Predictions of a model fitted to DFT for known or invented materials (not simulated directly).

According to ML-DFT (r2SCAN), La2O2Se in P-3m1, no. 164 (at 300 K) has a Λ_median of heat-carrying phonons of 44 nm.